Source of all values: a machine-learned model estimating the named method's output, not calculations or measurements. Some random noise has been added.

Applied to an extra Ru atom between lattice sites at the interface of Ge(111) with an overlayer of ZrGe$_2$ (C49) (remark: an idealized interface), ML-predicted r2SCAN meta-GGA gives the dopant segregation energy (best interface site relative to the semiconductor interior, negative if the interface is preferred) as -3.4 eV.
ML-predicted r2SCAN meta-GGA | the N_i defect at an interface site in the W$_2$B (relaxed from COD 1511333)/Ge(110) stack (remark: an idealized interface) | minimum segregation energy (interface minus semiconductor interior, at the most favourable site) | about -2.14 eV
For C occupying one Si site at the boundary between Si(111) and a film of TiNi$_3$ (remark: an idealized interface), the segregation energy (best interface site versus semiconductor bulk, negative values favour pile-up) expected from ML-predicted r2SCAN meta-GGA is -0.7 eV.
Checked the ML-predicted r2SCAN meta-GGA best-site segregation energy for the Ag_i defect placed at the a-ErLaO$_3$-on-Si(001) interface (remark: an idealized interface; a learned potential made the glass) and got -1.2 eV.
Next is a single Co interstitial at an interface site in the Mo/Ge(110) stack (remark: an idealized interface), where ML-predicted r2SCAN meta-GGA puts the minimum segregation energy (interface minus semiconductor interior, at the most favourable site) at -3.3 eV.
